Surrogate-model predictions

Q: What does estimated hybrid DFT (HSE06) give for a nearest-neighbor Na_Ga–N_As pair in CuAu-I ordered In0.5Ga0.5As (an ordered alloy)?
A: The binding energy of the complex for neutral defects (positive = bound) is 0.9 eV.

Q: What does estimated hybrid DFT (HSE06) give for interstitial Mn next to interstitial Si in diamond cubic Si in Fd-3m?
A: The binding energy of the complex for (Mn_i-Si_i)^• formed from Mn_i^• + Si_i^× (positive = bound) is 2.3 eV.